These calculated values have been blurred a little, so none is exact

crystal; case; method; pair binding energy at total charge 0 [eV]
monoclinic HfO2; nearest-neighbor pair of Ti at a Hf site and F substituting for O; approximate HSE06; 0.41